Machine-learning estimates, not calculations

Crystal & Symmetry & Case & Theory & Migration barrier [eV] \\
\hline
GaP & - & Ru$_{i}$ migration, net charge 0 & surrogate HSE06 & 0.92 \\
corundum Al$_2$O$_3$ & R$\bar{3}$c, #167 & Lu$_{i}$ migration, triply positive & surrogate HSE06 & 4.02 \\
garnet Al$_5$Y$_3$O$_{12}$ & Ia$\bar{3}$d, #230 & N$_{i}$ migration, singly positive & estimated r2SCAN & 1.24 \\
tetragonal TiSrO$_3$ & I4/mcm, #140 & As$_{i}$ migration, singly negative & ML-r2SCAN & 1.13 \\
bixbyite In$_2$O$_3$ & Ia$\bar{3}$, #206 & V$_{In}$-mediated Mn$_{In}$ diffusion, singly positive & ML-estimated r2SCAN & 2.69 \\
ZnSe & - & P$_{i}$ migration, singly positive & ML-estimated r2SCAN & 0.72 \\
zinc-blende BAs & F$\bar{4}$3m, #216 & V$_{B}$-mediated Hf$_{B}$ diffusion, net charge -4 & ML-estimated r2SCAN & 3.8 \\
YF3 & Pnma & Sn migration by the interstitial mechanism, orthorhombic, charge +2 & ML-estimated r2SCAN & 1.5 \\
GeO2 & P3121 & Co migration by the interstitial mechanism, α-quartz, charge +3 & surrogate r2SCAN & 0.45 \\
wurtzite BeO & P6$_3$mc, #186 & V$_{O}$-mediated P$_{O}$ diffusion, singly negative & ML-HSE06 & 5.13 \\
AlAs & - & B$_{i}$ migration, net charge 0 & estimated HSE06 & 0.81 \\
HfO2 & Pca21 & Cu migration by the interstitial mechanism, polar orthorhombic, charge -1 & ML-estimated HSE06 & 1.25 \\
InP & - & Cr$_{i}$ migration, net charge 0 & ML-estimated r2SCAN & 0.79 \\
diamond-cubic C & Fd$\bar{3}$m, #227 & Zn$_{i}$ migration, net charge 0 & estimated r2SCAN & 2.67 \\
rock-salt ZrN & Fm$\bar{3}$m, #225 & V$_{Zr}$-mediated As$_{Zr}$ diffusion & ML-estimated r2SCAN & 3.12 \\
monoclinic ZrO$_2$ & P2$_1$/c, #14 & Co$_{i}$ migration, singly positive & surrogate HSE06 & 2.85 \\
orthorhombic NiSi & Pnma, #62 & V$_{Si}$-mediated O$_{Si}$ diffusion & surrogate r2SCAN & 2.08 \\
4H-SiC & P6$_3$mc, #186 & V$_{Si}$-mediated I$_{Si}$ diffusion, triply positive & ML-predicted r2SCAN & 6.25 \\
β-Si$_3$N$_4$ & P6$_3$/m, #176 & Ti$_{i}$ migration, singly positive & surrogate r2SCAN & 0.86 \\
MgO & Fm-3m & Se migration by the vacancy mechanism, rock-salt, on O's site, paired with a vacancy of O, charge +2 & estimated HSE06 & 2.88 \\
GaAs & - & Ag$_{i}$ migration, doubly positive & ML-r2SCAN & 0.44 \\
bixbyite Sc$_2$O$_3$ & Ia$\bar{3}$, #206 & V$_{O}$-mediated Cl$_{O}$ diffusion, triply positive & surrogate r2SCAN & 1.8 \\
bulk 2H-WSe$_2$ & P6$_3$/mmc, #194 & Ta$_{i}$ migration, singly negative & ML-r2SCAN & 1.7 \\
Si & Fd-3m & Cu migration by the interstitial mechanism, diamond-cubic, charge +2 & ML-estimated r2SCAN & 0.31 \\